Compound  Symmetry  Case  Functional  Ionization energy [eV]
RbCuS4(011) surface  No. 19  -  ML-r²SCAN+rVV10  4.2
BiBa3Se6(001) surface  No. 2  -  ML-r²SCAN+rVV10  4.3
Sr4Au2BiSb(101) surface  No. 123  -  ML-r²SCAN+rVV10  3.2
YSi4Bi3O14(110) surface  No. 215  -  ML-r2SCAN  6.5
Ba2Zn(PO4)2·2H2O(001) surface  No. 2  -  ML-r²SCAN+rVV10  6.2
MgRuSe4  P21/c  (100) surface  ML-r²SCAN+rVV10  5.1
SiC (carborundum)  No. 55  (100) facet  ML-r2SCAN  5.5
Sr2ThO4  Pbam  (041) surface  ML-r2SCAN  4.1
Na5Ge2PtO9  P21  (11-1) surface  ML-r2SCAN  4.8
SrBrF (strontium bromide fluoride)  No. 129  (001) facet  ML-r²SCAN+rVV10  7.8
Mg2Ge5O12(112) surface  No. 2  -  ML-r2SCAN  7.6
Hg4PbS5(011) surface  No. 11  -  ML-r2SCAN  5.7
Y2Zn2TaN5(112) surface  No. 36  -  ML-r2SCAN  4.0
ordered Ga0.2Al0.8P(010) surface  No. 44  -  ML-r2SCAN  5.9
Be2SnSiN4  P-4m2  (210) surface  ML-r2SCAN  5.4
Mg3Ti4Mo3O20(010) surface  No. 13  -  ML-r2SCAN  7.4
CsAg3Te2(001) surface  No. 14  -  ML-r2SCAN  2.9
RbNaPtTe(010) surface  No. 59  -  ML-r2SCAN  1.8
CaMg3Si4O12  P2/c  (001) surface  ML-r2SCAN  6.7
In2SiO5(101) surface  No. 88  -  ML-r2SCAN  6.9
Sr3CuO2(O2)2(001) surface  No. 14  -  ML-r²SCAN+U+rVV10  4.3
CsBaYWO6  P4/nmm  (001) surface  ML-r2SCAN  3.5
CsLaSiSe4(001) surface  No. 4  -  ML-r²SCAN+rVV10  3.9
NaAsTeO5(001) surface  No. 2  -  ML-r2SCAN  6.7
NaI  P63/mmc  (10-11) surface  ML-r2SCAN  5.9
CsPbVSe4(120) surface  No. 19  -  ML-r2SCAN  5.1
MgZrSe2(10-10) surface  No. 194  -  ML-r²SCAN+D4  3.8
LiLaSi2O6  P21/c  (110) surface  ML-r2SCAN  6.6
CdAsBiTe(010) surface  No. 29  -  ML-r²SCAN+rVV10  5.0
Ag2NiTiO4(010) surface  No. 13  -  ML-r²SCAN+U  5.3
AgSr(BF4)(SO4)  No. 59  (100) facet  ML-r2SCAN  6.5
MnGa2Se2S2(101) surface  No. 1  -  ML-r²SCAN+rVV10  6.1